Estimates for ideal, clean interfaces

crystal & functional & remark & work of separation W$_{sep}$ [J m⁻²] \\
\hline
hexagonal molybdenum monocarbide (11-20) on cubic PtIn$_{2}$ (110) & ML-r²SCAN+rVV10 & - & 2.42 \\
hexagonal beryllium (0001) on tetragonal dititanium nitride (111) & ML-r²SCAN+rVV10 & - & 3.63 \\
HoRh(110) grown on PrCuS2(001) & ML-r²SCAN+rVV10 & this method failed a lab check: work of separation & 1.8 \\
P4/mmm CuAu(001) on R-3m KYS2(10-14) & ML-r²SCAN+rVV10 & this method failed a lab check: work of separation & 1.25 \\
tetragonal Rb$_{2}$CaH$_{4}$ (001) on tetragonal barium titanate (100) & ML-r²SCAN+rVV10 & - & 0.72 \\
cubic ScNi$_{2}$ (110) on cubic ruthenium monosilicide (110) & ML-r²SCAN+rVV10 & this method failed a lab check: work of separation & 5.12 \\
cubic iron (110) on tetragonal silver gallium sulfide (101) & ML-r²SCAN+rVV10 & this method failed a lab check: work of separation & 2.21 \\
tetragonal TaNi$_{2}$ (110) on trigonal magnesium antimonide (0001) & ML-r²SCAN+rVV10 & this method failed a lab check: work of separation & 2.14 \\